Approximate values from a learned model (not simulated directly)

With ML-r2SCAN meta-GGA, we obtain for the Ni impurity in Mo at T = 850 K a free energy of segregation to grain boundaries of -1.19 eV.
Calculations on the Nb impurity in Au at T = 750 K with ML-r2SCAN meta-GGA yield a free energy of segregation to grain boundaries of -0.19 eV.
With ML-r2SCAN meta-GGA, we obtain for the Be impurity in Ir at T = 750 K a free energy of segregation to grain boundaries of -0.66 eV.
With ML-r2SCAN meta-GGA, we obtain for the Os impurity in Ta at T = 450 K a free energy of segregation to grain boundaries of -0.40 eV.
With ML-r2SCAN meta-GGA, we obtain for the Pt impurity in Co at T = 600 K a free energy of segregation to grain boundaries of -0.31 eV.
Calculations on Cd in Cu at 450 K with ML-r2SCAN meta-GGA yield a free energy of segregation to grain boundaries of -0.52 eV.
Calculations on Se in Ru at 900 K with ML-r2SCAN meta-GGA yield a free energy of segregation to grain boundaries of -1.18 eV.
With ML-r2SCAN meta-GGA, we obtain for the Ga impurity in Cu at T = 750 K a free energy of segregation to grain boundaries of -0.22 eV.
Calculations on the Se impurity in Al at T = 450 K with ML-r2SCAN meta-GGA yield a free energy of segregation to grain boundaries of -0.93 eV.
With ML-r2SCAN meta-GGA, we obtain for the H impurity in Ag at T = 850 K a free energy of segregation to grain boundaries of 0.01 eV.
Calculations on the Sr impurity in Ag at T = 600 K with ML-r2SCAN meta-GGA yield a free energy of segregation to grain boundaries of -0.90 eV.
Calculations on the Se impurity in Ti at T = 550 K with ML-r2SCAN meta-GGA yield a free energy of segregation to grain boundaries of -0.59 eV.
With ML-r2SCAN meta-GGA, we obtain for the Mn impurity in Pd at T = 600 K a free energy of segregation to grain boundaries of -0.01 eV.
Calculations on the Co impurity in Pd at T = 600 K with ML-r2SCAN meta-GGA yield a free energy of segregation to grain boundaries of -0.17 eV.
Calculations on the Tl impurity in Co at T = 600 K with ML-r2SCAN meta-GGA yield a free energy of segregation to grain boundaries of -0.93 eV.
Calculations on the Hg impurity in Mo at T = 550 K with ML-r2SCAN meta-GGA yield a free energy of segregation to grain boundaries of -1.29 eV.
With ML-r2SCAN meta-GGA, we obtain for the As impurity in Ru at T = 600 K a free energy of segregation to grain boundaries of -0.95 eV.
With ML-r2SCAN meta-GGA, we obtain for Ni in Rh at 400 K a free energy of segregation to grain boundaries of -0.20 eV.
With ML-r2SCAN meta-GGA, we obtain for Cr in Cu at 850 K a free energy of segregation to grain boundaries of -0.30 eV.
Calculations on the Tl impurity in W at T = 750 K with ML-r2SCAN meta-GGA yield a free energy of segregation to grain boundaries of -1.86 eV.
With ML-r2SCAN meta-GGA, we obtain for the Ba impurity in Ti at T = 650 K a free energy of segregation to grain boundaries of -0.60 eV.
With ML-r2SCAN meta-GGA, we obtain for the Mg impurity in Cu at T = 700 K a free energy of segregation to grain boundaries of -0.45 eV.
Calculations on the Au impurity in Ru at T = 750 K with ML-r2SCAN meta-GGA yield a free energy of segregation to grain boundaries of -0.69 eV.
With ML-r2SCAN meta-GGA, we obtain for the Bi impurity in Rh at T = 600 K a free energy of segregation to grain boundaries of -0.94 eV.